Machine-learning estimates, not calculations

{"formula": "Cmcm Hf3AlN(001) on R-3m RbHoO2(10-14)", "xc": "estimated r²SCAN+rVV10", "remark": "this method failed a lab check: work of separation", "W_sep [J/m^2]": 1.67}
{"formula": "Im-3m Nb(110) on C2/m CoGe(110)", "xc": "estimated r²SCAN+rVV10", "W_sep [J/m^2]": 4.19}
{"formula": "W (100) [Im-3m]/cubic TiC (100) stack", "xc": "estimated r²SCAN+rVV10", "W_sep [J/m^2]": 6.16}
{"formula": "Fm-3m Ag(110) on Pm-3m HoMg(110)", "xc": "estimated r²SCAN+rVV10", "W_sep [J/m^2]": 2.27}
{"formula": "tetragonal Ti2N (110)/tetragonal HfO2 (101) stack", "xc": "estimated r²SCAN+rVV10", "remark": "this method failed a lab check: work of separation", "W_sep [J/m^2]": 2.39}
{"formula": "hexagonal WN (0001)/tetragonal Gd2BiO2 (001) stack", "xc": "estimated r²SCAN+rVV10", "W_sep [J/m^2]": 4.6}
{"formula": "orthorhombic Pd2B (010)/cubic NdS (100) stack", "xc": "estimated r²SCAN+rVV10", "W_sep [J/m^2]": 1.74}
{"formula": "Fm-3m VN(100) on P-4m2 AlInAs2(112) [zincblende (110)]", "xc": "estimated r²SCAN+rVV10", "remark": "this method failed a lab check: work of separation", "W_sep [J/m^2]": 0.9}
{"formula": "cubic YRh2 (110)/tetragonal HfO2 (001) stack", "xc": "estimated r²SCAN+rVV10", "remark": "this method failed a lab check: work of separation", "W_sep [J/m^2]": 1.99}
{"formula": "orthorhombic RuB2 (001)/hexagonal Cd (10-10) stack", "xc": "estimated r²SCAN+rVV10", "W_sep [J/m^2]": 2.94}
{"formula": "hexagonal NbN (10-10)/cubic PdSb2 (100) stack", "xc": "estimated r²SCAN+rVV10", "W_sep [J/m^2]": 0.91}
{"formula": "R-3m KNdS2(0001) on Fm-3m Xe(111)", "xc": "estimated r²SCAN+rVV10", "W_sep [J/m^2]": 0.13}
{"formula": "film of Pt (001) on TiO2 (001) (brookite type)", "xc": "estimated r²SCAN+rVV10", "remark": "this method failed a lab check: a work of adhesion's change between two substrates", "W_sep [J/m^2]": 1.29}
{"formula": "tetragonal In (101)/tetragonal V3B2 (201) stack", "xc": "estimated r²SCAN+rVV10", "W_sep [J/m^2]": 2.37}
{"formula": "cubic Nb3Au (110)/rhombohedral KNdS2 (10-14) stack", "xc": "estimated r²SCAN+rVV10", "remark": "this method failed a lab check: work of separation", "W_sep [J/m^2]": 1.59}
{"formula": "hexagonal AuSn (10-10)/rhombohedral PtTe (0001) stack", "xc": "estimated r²SCAN+rVV10", "W_sep [J/m^2]": 0.71}